# Predictions of a model fitted to DFT for materials that may not exist

Calculations on GeO6Se2 (space group P1) with ML-hybrid DFT (HSE06) yield an electronic polarizability volume of 13 Å³ per formula unit. With ML-hybrid DFT (HSE06), we obtain for BeSe (space group P63mc) an electronic polarizability volume of 4.9 Å³ per formula unit. Calculations on AlMn2Na4O8W (space group P-3m1) with ML-r2SCAN+U and HSE06 yield an electronic polarizability volume of 20 Å³ per formula unit. Calculations on BaH2 (space group Pnma) with ML-DFT (r2SCAN) yield an electronic polarizability volume of 6.3 Å³ per formula unit. With ML-DFT (r2SCAN), we obtain for LaO6Ta3 (space group P63/mcm) an electronic polarizability volume of 22 Å³ per formula unit. Calculations on Li3O4U (space group I4/mmm) with ML-hybrid DFT (HSE06) yield an electronic polarizability volume of 10 Å³ per formula unit. Calculations on O3Pb2 (space group R-3) with ML-DFT (r2SCAN) yield an electronic polarizability volume of 12 Å³ per formula unit. Calculations on Na2PaS3 (space group C2/m) with ML-hybrid DFT (HSE06) yield an electronic polarizability volume of 18 Å³ per formula unit.